Estimated by a model fitted to DFT

{"formula": "orthorhombic BaCu2Se2(100) with a cubic SrS(100) overlayer", "xc": "ML-r2SCAN+rVV10", "interface separation energy [J/m2]": 1.02}
{"formula": "orthorhombic Nb2C(100) with a fcc Ni(100) overlayer", "xc": "ML-r2SCAN+rVV10", "interface separation energy [J/m2]": 3.79}
{"formula": "rhombohedral NaInSe2(01-12) with an orthorhombic HfGeTe4(010) overlayer", "xc": "ML-r2SCAN+rVV10", "interface separation energy [J/m2]": 0.18}
{"formula": "hexagonal Tc(10-10) with an AlB2-type YbSi2(11-20) overlayer", "xc": "ML-r2SCAN+rVV10", "interface separation energy [J/m2]": 3.57}